Approximate values: calculated results with some random noise added.

In the case of interfacial In occupying Al or Ga lattice sites in the Al0.5Ga0.5As/GaAs(001) heterostructure (1.56×10¹⁴ atoms/cm²), the change in the band offsets of Al0.5Ga0.5As relative to GaAs from approximate DFT (r2SCAN) is 0.0 eV.
Approximate r2SCAN+rVV10 with HSE06 band edges puts the conduction band lineup (PbI2 measured from PtSe2) for PbI2 on PtSe2 at 0.1 eV.
System: GaAs on Ge(001) with B incorporated on Ge sites at the interface (1.55×10¹⁴ atoms/cm²); functional: approximate hybrid DFT (HSE06); dopant energy on the Ge lattice site in the second Ge atomic layer from the interface, relative to the primary interface site: 0.0 eV.
Property: Ec − ε(0/2+); system: an antimony monovacancy complexed with a silicon-on-antimony substitution in zinc-blende GaSb (remark: Si_Sb–v_Sb can rearrange into a lower defect); approximate hybrid DFT (HSE06) value: about 0.6 eV.
Evaluating the change in electron Schottky barrier height for an atom of phosphorus inserted among 4 Ti and 4 Si neighbours in a void of the amorphous Ti0.50Si0.50 contact film on Si (sample no. 17, site no. 3) with approximate r2SCAN (Ansatz, on VASP's structure) gives about 0.05 eV.
The table lists the approximate DFT (r2SCAN) E_seg per defect for a Σ11(113) Rh grain boundary with H segregated to interstitial site 1 as -0.41 eV.
Going by approximate DFT (r2SCAN), the GB segregation energy at the energetically preferred site for the Os impurity in Al at T = 650 K should be about -0.6 eV.
At the approximate hybrid DFT (HSE06) level, the Ec − ε(-/0) for Be on B's site next to C on N's site in h-BN (P63/mmc) is 3.66 eV.
In the case of Sn for Si in plane 4 (site 1, with 4 Si as neighbours) at a contact of amorphous Zr0.50Si0.50 on Si, sample 2, the change in electron Schottky barrier height from approximate HSE06 with spin–orbit coupling is about 0.0 eV.
For reference, the approximate hybrid DFT (HSE06) metastable Ec − ε(4+/5+) for a hafnium-on-indium substitution complexed with a carbon-on-oxygen substitution in cubic In2O3 (remark: the host may rearrange around C_O–Hf_In(+5); C_O–Hf_In(+5) may not be converged) is 0.6 eV.
The E_seg per defect for a Σ13(134) grain boundary in Ir with C at interstitial site 3, F at the roomy substitutional site and N at the tight substitutional site, according to approximate DFT (r2SCAN), is -1.25 eV.
